Estimates, from a fitted model

# ML-estimated thermal conductivity λ [W m⁻¹ K⁻¹]; ML-estimated hardness [gigapascals]; ML-estimated average volume per atom [Å^3]
Zr2PdS6: 12 2.7 21
CdSnP1.8As0.2: 4.0 4.6 25
Mg0.99Ca0.01SiN2: 17 15 10.7
As2Ni3O6: 4.9 5.7 11.4
Al3Ag3Os2S10: 1.2 3.4 19.6
Be0.3Hg0.7Se: 0.73 1.1 24
Zn(YbO2)2: 4.5 8 13.0
K6Y6In5S24Au3: 1.0 2.2 25
RbCrS2: 2.3 3.0 21
NiS3: 6.8 4.5 17.2
Fe2Pb2W2O11: 2.2 4.2 13.6
Li2PO3: 3.7 4.3 10.4
Cmcm P3Pd5Yb: 9 5.0 15.3
SnFe4Ga12: 5.9 5.7 16.1
PF3: 1.7 1.0 17.5
ordered Cs1.5Na0.5S: 0.62 0.74 36
Cmcm Sb7Te: 12 0.9 31
ZrCO4: 9 9 10.3
In6Ga2Re3As15: 2.6 4.8 23
Yb3Y5O12: 5.4 10 14.5
GeC: 536 24 11.9
BaZrSe3: 0.79 2.3 28
ZrCdS3: 1.7 2.4 22
Gd12Rh5Bi: 3.4 2.6 26